# Properties predicted by machine learning

a-Bi22.4Ta8.1Ga6.2O63.2 by ML-r²SCAN+rVV10 (remark: a learned potential made the glass) -> formation energy relative to the pure elements -1.92 eV atom⁻¹
amorphous germanium-antimony-tellurium-sulfur (8 at.% Ge, 16 at.% Sb, 23 at.% Te and 53 at.% S) by ML-r²SCAN+rVV10 (remark: a learned potential made the glass) -> formation energy relative to the pure elements -0.09 eV atom⁻¹
amorphous zinc-silicon-tellurium (32 at.% Zn, 18 at.% Si and 50 at.% Te) by ML-r²SCAN+rVV10 (remark: a learned potential made the glass) -> formation energy relative to the pure elements -0.22 eV atom⁻¹
amorphous indium-silicon-arsenic-antimony (29 at.% In, 16 at.% Si, 22 at.% As and 33 at.% Sb) by ML-r²SCAN+rVV10 (remark: a learned potential made the glass) -> formation energy relative to the pure elements -0.04 eV atom⁻¹
amorphous iron-molybdenum-boron alloy (67 at.% Fe, 10 at.% Mo and 23 at.% B) by ML-r2SCAN (remark: a learned potential made the glass) -> formation energy relative to the pure elements 0.06 eV atom⁻¹
a-Si28.1Mg10.4O51N10.4 by ML-r²SCAN+rVV10 (remark: a learned potential made the glass) -> formation energy relative to the pure elements -2.61 eV atom⁻¹
a-Zr21.5Hf13.3Y4.3O30.4N30.4 by ML-r²SCAN+rVV10 (remark: a learned potential made the glass) -> formation energy relative to the pure elements -2.67 eV atom⁻¹
a-La19.3Hf10.6Al8O62.1 by ML-r²SCAN+rVV10 (remark: a learned potential made the glass) -> formation energy relative to the pure elements -3.66 eV atom⁻¹